Q: What does ML-BEEF-vdW, on RPBE's structures give for H₈Mg₃Sr(010) (Pma2)?
A: The BEEF-vdW oxygen adsorption energy E_ads is 0.49 eV.

Task: estimate the ML-r²SCAN, quasi-harmonic to first order result for Li3Tl2Te2F2 (P3m1).
Answer: direction-averaged linear expansion coefficient α_L(300 K) computed with the r2SCAN functional 24.4 ppm/°C

Task: estimate the ML-DFT (r2SCAN) result for Mo3Ge on 6H-SiC(000-1).
Answer: interface energy 2.07 J/m2

Q: What does ML-DFT (r2SCAN) give for a film of In₃Pt on amorphous ZrO₂ (remark: a learned potential made the glass; this method failed a lab check)?
A: The eWF is 4.00 eV.

Q: What does ML-DFT (r2SCAN) give for ordered Mg₀.₇₅Zn₀.₂₅Au (P4/mmm)?
A: The shear modulus μ is 29.4 GPa.

Q: What does ML-DFT (r2SCAN) give for AuBe₂CuS₄ (Ama2)?
A: The enthalpy of formation is -0.63 eV atom⁻¹.

Task: estimate the ML-DFT (r2SCAN) result for non-crystalline Si₀.₅₃Ta₀.₄₇O₁.₅₂N₀.₄₈ (remark: a learned potential made the glass).
Answer: ΔE_f -2.39 eV atom⁻¹

Task: estimate the ML-DFT (r2SCAN) result for RhAu2P4 (Fddd) (remark: without LO-TO splitting).
Answer: highest optical phonon frequency at Γ 456 cm^-1

Q: What does ML-r²SCAN+rVV10 give for C₃Sb₂SnTe₈ (C222₁)?
A: The enthalpy of formation is 0.09 eV atom⁻¹.

Task: estimate the ML-DFT (r2SCAN) result for the dilute limit of W doping in Cu (Fm3̄m).
Answer: heat of solution ΔH_sol from the pure element 2.58 eV

Task: estimate the ML-r²SCAN+rVV10 with HSE06 band edges result for LiGaO₂ (100) (β-NaFeO2 structure) with a Pd (111) overlayer.
Answer: n-type barrier height 2.28 eV

Task: estimate the ML-DFT (r2SCAN) result for Ca₂MgMnO₄(011̄8) (R3̄m).
Answer: ionisation energy 2.95 eV

Q: What does ML-hybrid DFT (HSE06) give for Be₃MgTe₄ (P4̄3m)?
A: The electronic part of the relative permittivity (ε_el) is 6.34.

Task: estimate the ML-r²SCAN with HSE06 band edges result for a calcium substitutional on lanthanum (Ca_La) in La₂O₉Se₃ (Pnma) (remark: further charges may be stable).
Answer: (0/1-) defect level above the top of the valence band 1.04 eV

Q: What does ML-hybrid DFT (HSE06) give for Cr₃O₅Rb (P2₁/m)?
A: The predicted band gap is 4.21 eV.

Task: estimate the ML-r²SCAN with HSE06 band edges result for a strontium vacancy defect (Vac_Sr) in AlC₂SiSr (P1̄) (in the growth limit that most favours this defect) (remark: further charges may be stable).
Answer: ΔH_f (E_F = E_VBM + E_g/2) 2.40 eV